crystal  method  remark  WF_eff [eV]
crystalline HfPb on amorphous HfSiO4 with 7 O/nm² between them  ML-r2SCAN meta-GGA  a learned potential made the glass; this method failed a lab check  4.35
Nb3Si on amorphous SiO2  ML-r2SCAN meta-GGA  a learned potential made the glass; this method failed a lab check  4.04
WN/ZrO2, interfacial oxygen 7 nm⁻²  ML-r2SCAN meta-GGA  a learned potential made the glass; this method failed a lab check  5.04
InTa on amorphous SiO2  ML-r2SCAN meta-GGA  a learned potential made the glass; this method failed a lab check  4.16
crystalline AuAlN2/ZrO2, interfacial oxygen 4.5 nm⁻²  ML-r2SCAN meta-GGA  a learned potential made the glass; this method failed a lab check  4.60
PtZn on amorphous Al2O3  ML-r2SCAN meta-GGA  a learned potential made the glass; this method failed a lab check  4.33
crystalline Nb3MoN4/HfSiO4  ML-r2SCAN meta-GGA  a learned potential made the glass; this method failed a lab check  4.04
crystalline Ti3Mo/Al2O3, interfacial oxygen 4.5 nm⁻²  ML-r2SCAN meta-GGA  a learned potential made the glass; this method failed a lab check  3.77